crystal, space group, system, functional, remark, result
ordered Sn₀.₅Si₀.₅O₂, Cmmm, "(010) surface plane, from the bulk band edges", ML-HSE, -, valence band maximum below the vacuum level 8.91 eV
Ti(0001) (P6₃/mmc) on Ca₂Ta₂O₇(110) (Fd-3m), -, -, ML-r2SCAN+rVV10 with HSE06 band edges, this method failed a lab check, electron Schottky barrier 0.81 eV
Cs₂NpI₂Br₄, I4/mmm, -, ML-HSE, -, predicted band gap 2.72 eV
Na₃AlTe₃, F-43m, -, ML-r²SCAN, -, high-frequency dielectric constant ε_∞ (r2SCAN) 4.36
amorphous Sb₁₁Sr₈₉, -, -, ML-r2SCAN+rVV10, a learned potential made the glass, mass density 3.45 g cm⁻³
Be₃ZnSi₄As₂P₆, C2, -, ML-r²SCAN, -, clamped-ion dielectric permittivity ε(∞) 9.2
"GaSb₀.₇₅P₀.₂₅/In₀.₁₈₇₅Ga₀.₈₁₂₅As₀.₃₇₅Sb₀.₆₂₅ heterostructure, (001) orientation, at the in-plane lattice constant of In₀.₃₇₅Al₀.₆₂₅As", -, -, ML-HSE06+SOC, this method failed a lab check, E_v(first layer) - E_v(second layer) -0.05 eV
1L HfSe₂ contacted by VTe₂, -, -, ML-r2SCAN+rVV10, -, W_ad (unrelaxed) 0.27 J/m2
Mg₉Hg₂S₈, R3m, "neutral S-site vacancy, S-rich conditions", ML-r²SCAN, -, defect formation energy 4.01 eV
SnTa₂O₆, Pnma, -, ML-r²SCAN, without LO-TO splitting, highest-frequency Γ mode without LO–TO splitting 939 cm-1
monolayer PtSe2 on Nb2CS2, -, -, ML-r2SCAN+rVV10 with HSE06 band edges, this method failed a lab check, electron Schottky barrier 1.39 eV
NbFeCoAl, F-43m, (110) surface plane, ML-RPBE, -, O adsorption energy (RPBE) -1.49 eV
Mg7Zn8InAg4, Pmm2, -, ML-r²SCAN, -, ΔE_f -0.08 eV/atom
Cs₂PbCl₃F, Immm, -, ML-HSE, -, predicted band gap 3.58 eV
Cs₂Ir₂Pt₄Ni₅, I4/mmm, -, ML-r²SCAN, -, shear modulus 32.5 GPa
NaYCd₂S₄, P-3m1, -, ML-r²SCAN, -, ΔE_f -1.43 eV/atom